| Formula | Theory | Remark | Energy of formation from the elements [eV atom⁻¹] |
|---|---|---|---|
| melt-quenched amorphous Ta–Si–Te–Se (23 at.% Ta, 18 at.% Si, 23 at.% Te and 36 at.% Se) | ML-r2SCAN+rVV10 | a learned potential made the glass | -0.43 |
| amorphous Si75Zr20Ca5 oxynitride with 67% N | ML-r2SCAN+rVV10 | a learned potential made the glass | -1.79 |
| melt-quenched amorphous Si₀.₁₉₇C₀.₈₀₃:H (34 at.% H, density 2.151 g/cm³) | ML-r2SCAN+rVV10 | a learned potential made the glass | 0.24 |
| melt-quenched amorphous HfAlYTiOx (Hf:Al:Y:Ti = 35:30:22:13) | ML-r2SCAN+rVV10 | a learned potential made the glass | -3.59 |
| melt-quenched amorphous Co–Si–P (50 at.% Co, 9 at.% Si and 41 at.% P) | ML-r²SCAN | a learned potential made the glass | -0.29 |
| amorphous As21Te79 | ML-r2SCAN+rVV10 | a learned potential made the glass | 0.13 |
| melt-quenched amorphous HfTaTiOx (Hf:Ta:Ti = 47:37:16) | ML-r2SCAN+rVV10 | a learned potential made the glass | -3.39 |
| a-Ni–Y–Al (79 at.% Ni, 13 at.% Y and 8 at.% Al) | ML-r²SCAN | a learned potential made the glass | -0.18 |
| melt-quenched amorphous silicon zirconium oxide (Zr/(Si+Zr) = 0.31) | ML-r2SCAN+rVV10 | a learned potential made the glass | -3.15 |
| amorphous La56Ti21Al18Y5 oxide | ML-r2SCAN+rVV10 | a learned potential made the glass | -3.61 |
| melt-quenched amorphous Si-Ti-O-N (cation ratio Si:Ti = 71:29, N/(N+O) = 0.31) | ML-r2SCAN+rVV10 | a learned potential made the glass | -2.38 |
| amorphous Te52Al29Ga19 oxide | ML-r2SCAN+rVV10 | a learned potential made the glass | -1.80 |
| melt-quenched amorphous HfAlLaOx (Hf:Al:La = 57:34:9) | ML-r2SCAN+rVV10 | a learned potential made the glass | -3.59 |
| melt-quenched amorphous AlPSiOx (Al:P:Si = 44:37:19) | ML-r2SCAN+rVV10 | a learned potential made the glass | -2.85 |
| melt-quenched amorphous TaPbSiOx (Ta:Pb:Si = 52:42:6) | ML-r2SCAN+rVV10 | a learned potential made the glass | -2.55 |
| melt-quenched amorphous Ge–Te–S (19 at.% Ge, 60 at.% Te and 21 at.% S) | ML-r2SCAN+rVV10 | a learned potential made the glass | -0.02 |